Estimates for ideal, clean interfaces

Within ML-predicted r2SCAN+rVV10, the CsO (010) [Immm]/Ga2O3 (0001) [R-3c] interface is found to have an ideal work of separation (W_sep) of 1.18 J/m2.

Within ML-predicted r2SCAN+rVV10, the ZrS (001) [P4/nmm]/FeNi3 (111) [Pm-3m] interface is found to have an ideal work of separation (W_sep) of 1.87 J/m2.

the VB (111) [Cmcm]/AlInN2 (010) [Pmc21] [wurtzite (10-10)] interface was studied in ML-predicted r2SCAN+rVV10 (remark: this method failed a lab check: work of separation), where its ideal work of separation (W_sep) equals 2.61 J/m2.

Fm-3m NiSi2(111) on P63/mmc Hf2S(0001) was studied in ML-predicted r2SCAN+rVV10, where its ideal work of separation (W_sep) equals 3.73 J/m2.

Fm-3m Au(100) on C2/m Ni3Sn4(100) was studied in ML-predicted r2SCAN+rVV10, where its ideal work of separation (W_sep) equals 2.48 J/m2.

Within ML-predicted r2SCAN+rVV10, I-42m Cu2HgSiTe4(001) on Pnma LaYO3(100) is found to have an ideal work of separation (W_sep) of 0.79 J/m2.

Within ML-predicted r2SCAN+rVV10, the InN (10-10) [P63mc]/FeAs2 (010) [Pnnm] interface is found to have an ideal work of separation (W_sep) of 1.3 J/m2.

Sc (0001) deposited on RuB2 (210) (ruthenium diboride type) was studied in ML-predicted r2SCAN+rVV10 (remark: this method has passed no lab check, and failed one on pairs that react), where its separation work equals 4.38 J/m2.